Neural-network predictions for possibly hypothetical materials (not calculations):

CoFr3H6 [Fm-3m, cubic]; ML-HSE06; predicted Eg: 3.75 eV